{"formula": "(01-12) Ca2 Mo1 O6 U1 surface", "sg": "R3", "case": "from the bulk band edges", "xc": "ML-r2SCAN+U", "E_vac − E_VBM [eV]": 3.48}
{"formula": "ScSbTe3", "sg": "P2/m", "case": "Sc migration by the vacancy mechanism, charge: 3, path: the easiest", "xc": "ML-HSE06 on a learned potential's paths", "migration energy [eV]": 1.41}
{"formula": "amorphous Si44Al42Sr14 oxynitride with 28% N", "xc": "ML-r2SCAN", "remark": "a learned potential made the glass", "estimated band gap Eg including band-tail states [eV]": 3.41}
{"formula": "Zr3As", "sg": "P42/n", "case": "(110) surface", "xc": "ML-r2SCAN", "workfunction [eV]": 3.21}
{"formula": "Cu2 Pb1 Tm2", "sg": "Cmmm", "xc": "ML-r2SCAN", "formation energy [eV per atom]": -0.43}
{"formula": "silver-arsenic-tellurium-sulfur glass (31 at.% Ag, 24 at.% As, 16 at.% Te and 29 at.% S)", "xc": "ML-r2SCAN+rVV10", "remark": "a learned potential made the glass", "tensile modulus [GPa]": 31.8}
{"formula": "Ac1 Au1 Ga2 La1 Rh3 Si2", "sg": "Pmn2_1", "xc": "ML-r2SCAN", "formation energy [eV per atom]": -0.90}
{"formula": "(001) Ag1 Mo2 O12 surface", "sg": "P-1", "case": "from the bulk band edges", "xc": "ML-HSE06", "E_vac − E_VBM [eV]": 8.82}